Estimates, from a fitted model

# ML-estimated coefficient of linear thermal expansion [10⁻⁶ K⁻¹]
SrCuC$_{2}$O$_{6}$ 14
AlTe 16
ZrSiSe4 11
Fe$_{0.21}$Ir$_{0.79}$ 7.7
Al$_{2}$Cs$_{2}$H$_{2}$O$_{5}$ 18
Cu$_{1.86}$Ni$_{0.14}$O 2.0
BaCs$_{2}$O$_{2}$ 21
ZrI$_{0.186}$Br$_{2.914}$ 27
TaLaBa$_{2}$O$_{6}$ 7.1
Pd3S 13
Ti$_{6}$GePtC$_{4}$ 9
GaCe$_{2}$N$_{3}$ 9
Li$_{2}$Si$_{2}$Se$_{5}$ 16
CoGa$_{4}$C$_{4}$ 8
Hf$_{0.1}$Zr$_{0.9}$N$_{0.935}$ 7.9
RbC 29